Estimated by a model fitted to DFT

Within estimated HSE06, Mg at a Ga site paired with an Y atom occupying a Ga site in wurtzite GaN is found to have a complex binding energy, Mg_Ga(-1) + Y_Ga(0) → Mg_Ga–Y_Ga(-1) of 0.01 eV.

Within surrogate HSE06, the Co_Si-Cl_i complex in 4H-SiC (P63mc) is found to have a complex binding energy, Co_Si(-1) + Cl_i(+1) → Co_Si–Cl_i(0) of 1.58 eV.